Approximate values: calculated results with some random noise added.

With the approximate DFT-r2SCAN functional, the upper bound for the barrier height of long-range 3-D migration for Au(i) diffusion in YOF (R-3m, No. 166, rhombohedral, q = -1) (remark: In r2SCAN a form with the displaced host atom further from the guest, or the host further rearranged, lies up to 0.4 eV below the lowest compact form) works out to 2.13 eV.
The approximate DFT-r2SCAN result for the upper bound for the barrier height of long-range 3-D migration of Ni(i) diffusion in BeO (P6_3mc, No. 186, wurtzite, q = 0) is about 0.97 eV.
The upper bound for the barrier height of long-range 3-D migration for Be(i) diffusion in ordered Hf0.5Zr0.5O2 (Pc, No. 7, ordered ferroelectric, q = +2), according to approximate DFT-r2SCAN, is about 2.71 eV.
Note on migration of the Ti(Hf)–V(Hf) pair in HfO2 (Pca2_1, No. 29, polar orthorhombic, q = -4): upper bound for the barrier height of long-range 3-D migration with approximate DFT-r2SCAN is 4.1 eV.
With the approximate DFT-r2SCAN functional, the upper bound for the barrier height of long-range 3-D migration for Ta migration by the interstitial mechanism in WSe2 (P63/mmc, bulk 2H, charge 0, unpaired electrons: 5) (remark: If the spin changes on the way, to 1 unpaired electrons, the barrier in r2SCAN could be as low as 1.43 eV; If the spin changes on the way, to 3 unpaired electrons, the barrier in r2SCAN in the smaller cell could be as low as 1.36 eV) works out to 3.3 eV.
System: B migration by the vacancy mechanism in La2O3 (P-3m1, hexagonal, on La's site, paired with a vacancy of La, charge -3); functional: approximate DFT-r2SCAN; upper bound for the barrier height of long-range 3-D migration: about 2.58 eV.
Next is Mn migration by the interstitial mechanism in InGaAs2 (P-4m2, ordered zinc-blende, charge +2, unpaired electrons: 5), where approximate DFT-r2SCAN puts the upper bound for the barrier height of long-range 3-D migration at 0.55 eV.
Modelling Cl(i) diffusion in ZrO2 (P4_2/nmc, No. 137, tetragonal, q = -1) (remark: The r2SCAN search in the smaller supercell gave a path whose top lies 0.7 eV above this path's highest saddle in that same cell; With this defect the whole of the smaller supercell can distort from the tetragonal structure, and fall in r2SCAN by 1.8 eV; The lowest form's or the saddle's largest moves, in the smaller cell and then in HSE06, add up to over 0.8 Å, so HSE06's value is less sure) with approximate DFT-r2SCAN, one finds that the upper bound for the barrier height of long-range 3-D migration is 1.70 eV.
The approximate DFT-r2SCAN upper bound for the barrier height of long-range 3-D migration for migration of the S(Si)–V(Si) pair in SiC (P6_3mc, No. 186, 4H, q = -2) is about 5.8 eV.
For migration of the Ti(Zr)–V(Zr) pair in ZrO2 (P2_1/c, No. 14, monoclinic, q = -4), the upper bound for the barrier height of long-range 3-D migration at the approximate DFT-r2SCAN level of theory is 3.66 eV.
The upper bound for the barrier height of long-range 3-D migration for Si migration by the interstitial mechanism in GaN (P63mc, wurtzite, charge +2) (remark: In r2SCAN a form with the displaced host atom further from the guest, or the host further rearranged, lies up to 0.3 eV below the lowest compact form), according to approximate DFT-r2SCAN, is 1.3 eV.
Property: upper bound for the barrier height of long-range 3-D migration; system: migration of the Hf(Ti)–V(Ti) pair in TiO2 (I4_1/amd, No. 141, anatase, q = -4) (remark: The r2SCAN search in 216 sites also met a path whose top is at only about 2.3 eV); approximate DFT-r2SCAN value: 2.5 eV.
Entry for Ga(i) diffusion in ZnO (P6_3mc, No. 186, wurtzite, q = +3) (remark: In r2SCAN a form with the displaced host atom further from the guest, or the host further rearranged, lies up to 0.3 eV below the lowest compact form): approximate DFT-r2SCAN upper bound for the barrier height of long-range 3-D migration = 1.19 eV.
For P migration by the interstitial mechanism in HfO2 (Pca21, polar orthorhombic, charge -1), the upper bound for the barrier height of long-range 3-D migration expected from approximate DFT-r2SCAN is about 2.6 eV.
What does approximate DFT-r2SCAN give for the upper bound to the energy barrier for 2D migration in the (0 1 0) plane of Ag(i) diffusion in HfO2 (Pca2_1, No. 29, polar orthorhombic, q = +1)? 1.8 eV.
Checked the approximate DFT-r2SCAN upper bound to the energy barrier for 2D migration in the (2 0 -1) plane for Ni migration by the interstitial mechanism in Ga2O3 (C2/m, β-phase, charge +1, unpaired electrons: 1) and got 1.0 eV.
